Predictions of a model fitted to DFT for real and hypothetical materials

1. Ba3TiO5 (#140): ML-HSE06 hybrid DFT high-frequency dielectric constant 3.7
2. Fe-P-B metallic glass (15 at.% P and 7 at.% B, balance Fe): ML-r2SCAN meta-GGA (remark: a learned potential made the glass; the modulus is about 15% above a fully relaxed glass's) elastic modulus (E) 151 GPa
3. amorphous yttrium silicon zirconium oxide (Y0.67Si0.2Zr0.13O1.665): ML-r²SCAN+rVV10 (remark: a learned potential made the glass) mass density ρm 4.8 g/cm3
4. interface of Cd0.8125Mg0.1875S0.9375Te0.0625 with AlAs0.1875P0.25Sb0.5625, strained to AlP0.25Sb0.75 (001): ML-HSE06 + SOC (remark: this method failed a lab check) conduction band lineup (AlAs0.1875P0.25Sb0.5625 measured from Cd0.8125Mg0.1875S0.9375Te0.0625) 0.7 eV
5. Nd2OSeF2 (#176): ML-HSE06 hybrid DFT high-frequency dielectric constant 4.3
6. Ca-Fe-P metallic glass (43 at.% Fe and 8 at.% P, balance Ca): ML-r2SCAN meta-GGA (remark: a learned potential made the glass) per-atom formation energy 0.0 eV atom⁻¹
7. Y3Cu7Al2 (#166): ML-r2SCAN meta-GGA plasma energy 4.0 eV
8. Hf2Ru3Ga (#164): ML-r2SCAN meta-GGA B0 215 GPa
9. Sr2InNbO6 (#225), (111)-oriented surface, from the bulk band edges: ML-HSE06 hybrid DFT ionization potential 5.2 eV
10. BaAcMnO4 (#107): ML-r²SCAN+U E_form -3.0 eV atom⁻¹
11. a-Te-As-Se-S (28 at.% As, 27 at.% Se and 8 at.% S, balance Te): ML-r2SCAN meta-GGA (remark: a learned potential made the glass) static k value 19
12. Hf2MgMn2Te12 (#227): ML-r²SCAN+rVV10 plasma energy 2.0 eV
13. Si2TeSe6 (#122): ML-r²SCAN+rVV10 B0 18 GPa
14. Ti18B2C6S9N (#35): ML-r2SCAN meta-GGA predicted band gap 0.0 eV
15. Ni2MoO6 (#48): ML-r²SCAN+U E_form -1.3 eV atom⁻¹
16. YNbON2 (#121): ML-r2SCAN meta-GGA average electron effective mass 0.5 m_0